1. GeAs2Se5 (P21): ML-HSE06 estimated band gap 1.86 eV
2. rhombohedral Hf3CuN3Se2 (No. 166): ML-r²SCAN bulk modulus 144 GPa
3. tetragonal RhRuCaC2 (No. 119): ML-r²SCAN plasma frequency 3.97 eV
4. cubic Pd3La3Te4 (No. 220): ML-r2SCAN+rVV10 plasma frequency 1.57 eV
5. ZrGaGeMo2O (Pmm2): ML-r²SCAN resistivity at 300 K 63 μΩ cm
6. arsenopyrite-type RuSbS, vacancy on the ruthenium sublattice, in the growth that favours it most: ML-r2SCAN with HSE06 band edges (remark: further charges may be stable) formation energy with Fermi level in mid gap 2.34 eV
7. film of molybdenum (111) on Mg3NF3 (100): ML-r2SCAN+rVV10 with HSE06 band edges (remark: this method failed a lab check) electron barrier 2.12 eV
8. crystalline VC on amorphous HfSiO4 with 2 O/nm² between them: ML-r²SCAN (remark: a learned potential made the glass; this method failed a lab check) effective work function 5.51 eV
9. (11-2)-oriented monoclinic GaCo surface (No. 12): ML-r²SCAN adsorption energy of H2O by r2SCAN -0.48 eV
10. (111)-oriented orthorhombic TiSi2 surface (No. 70): ML-r²SCAN surface energy 1.69 J/m2
11. monoclinic KTl3Se2O6 (No. 12), temperature: 300: ML-r²SCAN mean lattice thermal conductivity with one isotope of each element at 300 K by the Boltzmann equation in r2SCAN 0.49 W/(m K)
12. amorphous Ti66Zr28Nb6 oxide: ML-r²SCAN (remark: a learned potential made the glass) static dielectric constant 28.7